Task: estimate the ML-r²SCAN result for Y7ScAg8Ge8 in Pnma, #62.
Answer: Im ε_inter at ħω = 2 eV 22.3

Task: estimate the ML-r2SCAN+U result for Mn6Tl2FeO11 in Imma, #74.
Answer: maximum atomic magnetic moment μ_max 4.1 μB

Task: estimate the ML-r²SCAN result for Li2SiSe3 in Cmc21.
Answer: zero-point energy 41.4 meV per atom

Q: What does ML-r²SCAN give for a neutral Ag vacancy in AgTlGeSe4 in I-4?
A: The ΔM_tot per vacancy is 0.001 μB.

Q: What does ML-HSE give for Ca2CuUO6 in Cc, #9?
A: The ρ_calc is 5.82 g/cm3.

Task: estimate the ML-r²SCAN result for NiTi2Fe4As4 in Pm, #6.
Answer: plasma frequency along the direction where it is lowest 0.84 eV

Task: estimate the ML-HSE06 + SOC result for an In0.875Al0.125As0.9375P0.0625/GaP0.125Sb0.875 heterostructure (substrate: InAs(001)).
Answer: predicted Eg(In0.875Al0.125As0.9375P0.0625) 0.548 eV

Task: estimate the ML-r2SCAN+rVV10 result for CsMgSbCl6 in P312, #149.
Answer: hole mass parallel to the c-axis 22.6 m₀

Q: What does ML-r²SCAN give for Zr4TiBi4PPt4 in P-3m1, #164?
A: The T_lum (film thickness 10 nm) is 20.1 %.

Task: estimate the ML-r²SCAN result for BeTiFeCo in F-43m.
Answer: average interband contribution to Im(ε) in the 800–2500 nm range 32.8

Q: What does ML-r²SCAN give for IrRh2 in Cmcm, #63?
A: The Fermi-level density of states is 1.16 per eV per atom.

Task: estimate the ML-r²SCAN result for Hf6Zr9TiPt2Rh9 in I-4, #82.
Answer: net magnetic moment μ 0.001 μB per atom